Provenance: each value below was estimated by a machine-learned model emulating the named method, and none was calculated or measured. Some random noise has been added.

For the pair binding strength (energy by which the neutral pair lies below its separate neutral constituents) of Zn at an interstitial site paired with a substitutional Nb atom at nearest-neighbour distance in germanium, ML-estimated HSE06 yields 1.59 eV.
For a pair of adjacent defects in SiGe, ordered as zinc blende (the real alloy is random) comprising Au substituting for Ge and the V_Ge defect (remark: all defects neutral), the ML-estimated HSE06 defect-defect binding energy is about 1.19 eV.
Entry for interstitial Mo trapped by a vacant site bordered by one S in substitutional positions in Ge (Fd-3m): ML-estimated HSE06 interstitial binding energy (relative to the existing neutral cluster and a distant neutral interstitial, positive if bound) = about 2.71 eV.
For a system consisting of interstitial S added to the BeV cluster in Ge (Fd-3m), the ML-estimated HSE06 sequential binding energy (energy with which the preformed neutral cluster holds one further neutral interstitial) is 4.5 eV.
If ML-estimated HSE06 is used for the first-neighbour pair formed by the Be-on-Ge substitution and substitutional vanadium in Ge (Fd-3m), the resulting pairing energy (isolated neutral defects minus neutral pair, positive if bound) is 0.7 eV.
Here the pair binding energy for the first-neighbour pair formed by Ga substituting for Ge and one Ag atom in place of a host Ge atom in Ge (Fd-3m) (remark: all defects neutral) is given by ML-estimated HSE06 as 0.2 eV.
Turning to the first-neighbour pair formed by an extra vanadium atom between lattice sites and substitutional Be in Si, the ML-estimated HSE06 neutral-pair binding energy amounts to 2.3 eV.
Modelling one Mo atom in an interstitial position and the Mo_Ge substitutional defect in adjacent positions in the Ge lattice with ML-estimated HSE06, one finds that the binding energy (energy released when two neutral defects form a neutral pair) is about 2.2 eV.
The defect binding energy (pair and separate parts all uncharged, positive means bound) obtained with ML-estimated HSE06 for one Pt atom in place of a host Ge atom with Cu at a site normally held by Si as its nearest neighbour in SiGe (F-43m) is 0.50 eV.
The ML-estimated HSE06 functional places the pair stabilization energy (energy saved by combining two neutral defects into a neutral complex) for Cr occupying one Ge site in the first coordination shell of a single Mn interstitial in Ge (Fd-3m) at 2.43 eV.
We consider a substitutional Pt atom in the first coordination shell of the Cr interstitial in Si, for which the ML-estimated HSE06 neutral-state binding energy is 1.69 eV.
We consider the first-neighbour pair formed by the Mg_Ge substitutional defect and a substitutional Zn atom in germanium, for which the ML-estimated HSE06 defect-pair binding energy (all species neutral, positive for attraction) is 0.8 eV.
At the ML-estimated HSE06 level, the interstitial binding energy (relative to the existing neutral cluster and a distant neutral interstitial, positive if bound) for the complex formed when the Li_i defect joins a vacant site bordered by one Te in substitutional positions in germanium is about 1.59 eV.
This section concerns the Cu-on-Ge substitution in the first coordination shell of a substitutional Co atom in Ge (remark: all defects neutral), whose pairwise binding energy in ML-estimated HSE06 is 0.2 eV.
Based on ML-estimated HSE06, the pairwise binding energy for Ca on the Si sublattice immediately neighbouring C at an interstitial site in SiGe (F-43m) (remark: all defects neutral) is estimated at 1.98 eV.
